Estimated by a model fitted to DFT

{"formula": "hexagonal BN", "case": "substitutional Si on the B site and the Ge_B substitutional defect on neighbouring sites", "xc": "estimated HSE06", "binding energy of the -2 complex [eV]": 0.18}
{"formula": "alpha-Al2O3", "case": "Be at a site normally held by Al with a single Sn atom replacing Al as its nearest neighbour", "xc": "surrogate HSE06", "binding energy (positive if they attract) (between neutral defects) [eV]": 5.53}
{"formula": "beta-Ga2O3", "sg": "C2/m", "case": "interstitial Cl atom and the F_i defect on neighbouring sites", "xc": "surrogate HSE06", "energy lowering upon pairing, Cl_i(-1) + F_i(-1) → Cl_i–F_i(-2) [eV]": 0.28}
{"formula": "diamond cubic Si", "sg": "Fd-3m", "case": "interstitial Co directly beside one Hf atom in place of a host Si atom", "xc": "ML-estimated HSE06", "E_B (neutral) [eV]": 0.19}
{"formula": "zinc-blende GaP", "sg": "F-43m", "case": "Zn_Ga-N_i pair", "xc": "surrogate HSE06", "remark": "shallow levels aren't counted", "transition level above valence band (0/-1) [eV]": 0.97}
{"formula": "4H-SiC", "case": "C_Si-Ti_Si pair", "xc": "ML-estimated HSE06", "binding energy (positive if they attract) (C_Si(0) + Ti_Si(-1) → C_Si–Ti_Si(-1)) [eV]": 0.26}
{"formula": "polar orthorhombic HfO2", "case": "tin replacing a hafnium atom next to tungsten substituting for hafnium", "xc": "surrogate HSE06", "binding energy (positive if they attract) (Sn_Hf(0) + W_Hf(+1) → Sn_Hf–W_Hf(+1)) [eV]": 0.16}
{"formula": "wurtzite ZnO", "case": "substitutional Sr on the Zn site next to a vacancy on the O sublattice", "xc": "ML-predicted HSE06", "binding energy for E_F pinned at the conduction band's bottom [eV]": 0.25}
{"formula": "HfZrO4", "sg": "Pc", "case": "Na_Hf substitutional defect with Sr at a site normally held by Hf as its nearest neighbour, an ordered alloy", "xc": "estimated HSE06", "binding energy when E_F lies at the host's own trapped hole's level [eV]": 0.52}
{"formula": "monoclinic ZrO2", "case": "Fe interstitial immediately neighbouring Cl occupying one O site", "xc": "ML-estimated HSE06", "remark": "shallow levels aren't counted", "transition level above valence band (+3/+2) [eV]": 2.15}
{"formula": "hafnon, HfSiO4", "case": "substitutional Zr on the Si site and a vacant Hf site side by side", "xc": "ML-estimated HSE06", "remark": "shallow levels aren't counted", "thermodynamic +2/+1 level above the valence band [eV]": 0.41}
{"formula": "zircon, ZrSiO4", "case": "Ni in interstitial configuration in charge state +1", "xc": "ML-estimated HSE06", "migration barrier [eV]": 0.36}
{"formula": "zinc-blende ZnS", "case": "one Si atom in place of a host S atom next to the Cu_i defect", "xc": "ML-predicted HSE06", "complex binding energy, Si_S(0) + Cu_i(+1) → Si_S–Cu_i(+1) [eV]": 0.75}
{"formula": "sinoite (Si2N2O)", "case": "N substituting for O adjacent to As occupying one O site", "xc": "surrogate HSE06", "binding energy at E_F = mid-gap [eV]": -0.35}
{"formula": "wurtzite BeO", "case": "N on O's site next to Zr on Be's site", "xc": "surrogate HSE06", "remark": "shallow levels aren't counted", "transition level above valence band (0/-1) [eV]": 7.27}
{"formula": "hexagonal La2O3", "case": "W_La-F_i pair", "xc": "surrogate HSE06", "binding energy of the pair in charge state -4 [eV]": 0.03}
{"formula": "rhombohedral LaAlO3", "sg": "R-3c", "case": "C_La-Cl_O complex", "xc": "estimated HSE06", "binding energy of the pair in charge state +3 [eV]": 0.93}
{"formula": "wurtzite GaN", "sg": "P63mc", "case": "Ag_Ga-Cl_N pair", "xc": "ML-estimated HSE06", "remark": "shallow levels aren't counted", "ε(+2/+1) referenced to the valence band edge [eV]": 0.02}
{"formula": "B1 MgO", "case": "Sc at a site normally held by Mg immediately neighbouring one Ge atom in place of a host Mg atom", "xc": "ML-predicted HSE06", "defect-pair binding energy for Ge_Mg(-2) + Sc_Mg(+1) → Ge_Mg–Sc_Mg(-1) [eV]": 1.29}
{"formula": "2H-WS2", "sg": "P63/mmc", "case": "complex of a molybdenum atom occupying a tungsten site and substitutional silicon on the tungsten sublattice", "xc": "ML-predicted HSE06", "neutral complex dissociation energy [eV]": -0.18}
{"formula": "crystalline InGaZnO4, with Ga and Zn ordered in rows", "case": "Fe atom at an interstitial site in the 0 charge state", "xc": "ML-r2SCAN", "migration enthalpy [eV]": 0.51}
{"formula": "GaSb", "case": "Cu substituting Ga and migrating via a Ga vacancy, q = +1, zinc-blende", "xc": "ML-predicted HSE06", "migration barrier [eV]": 1.44}
{"formula": "Cu2O", "sg": "Pn-3m", "case": "migration of interstitial Pd, cuprite, charge +3", "xc": "ML-estimated r2SCAN", "rate-limiting migration barrier [eV]": 0.82}
{"formula": "Si3N4", "sg": "P63/m", "case": "Pd migration by the interstitial mechanism, β-phase, charge +2", "xc": "ML-predicted r2SCAN", "migration barrier [eV]": 0.39}
{"formula": "cubic diamond (C)", "case": "S_C-Cl_i pair", "xc": "ML-HSE06", "binding energy (positive if they attract) (S_C(-1) + Cl_i(-1) → S_C–Cl_i(-2)) [eV]": 2.6}
{"formula": "zinc-blende GaAs", "case": "substitutional Fe on the Ga site and the Si-on-As substitution on neighbouring sites", "xc": "ML-estimated HSE06", "neutral binding energy [eV]": 0.28}
{"formula": "wurtzite AlN", "case": "Ta substituting for Al with As at a site normally held by N as its nearest neighbour", "xc": "estimated HSE06", "remark": "shallow levels aren't counted", "E_C − ε(0/-1) [eV]": 0.28}